Rough figures, taken from calculations and perturbed at random.

Property: segregation energy relative to the bulk; system: the Sb-doped a-Ti₀.₅₀Ge₀.₅₀/Ge contact (sample 2, dopant on Ge site 1 in plane 3, with 4 Ge neighbors); approximate r2SCAN (VASP, unrelaxed) value: -0.33 eV.
Using approximate HSE06 + spin-orbit coupling, we find that the segregation energy relative to the bulk for Se for Ge in plane 5 (site 8, with 1 Ge and 3 Si as neighbours) at a contact of amorphous Ti0.50(Si,Ge)0.50 on Si0.5Ge0.5, wide sample 3 is -0.8 eV.
Modelling the B dopant occupying Si site 1 in the amorphous Ti₀.₅₀Si₀.₅₀ contact film on Si (wide sample 4, neighboring atoms: 2 Ti and 4 Si) with approximate HSE06 + spin-orbit coupling, one finds that the segregation energy relative to the bulk is about -1.3 eV.
For P for Si in plane 1 (site 5, with 1 Ti and 4 Si as neighbours) at a contact of amorphous Ti0.50Si0.50 on Si, wide sample 6, we find the approximate r2SCAN (VASP, unrelaxed) segregation energy relative to the bulk to be -0.5 eV.
